# Predictions of a model fitted to DFT for known or invented materials (not first-principles results)

Calculations on a-As₄Ge₂₀Se₇₆ with ML-r²SCAN+D3 (remark: a learned potential made the glass) yield an energy of formation of -0.1 eV atom⁻¹.
With ML-HSE06, we obtain for the (101) surface of PbZrS3 [Pnma] (from the bulk band edges) an ionisation energy of 5.6 eV.
Calculations on Sb (0001) (R3̄m) on top of InGaP₂ (112) (P4̄m2) [zincblende (110)] with ML-r²SCAN+rVV10 with HSE06 band edges (remark: this method failed a lab check) yield a φBn of 1.0 eV.
Calculations on F2 Ge2 N3 Sc1 [#63] with ML-r²SCAN yield an estimated bandgap energy of 2.7 eV.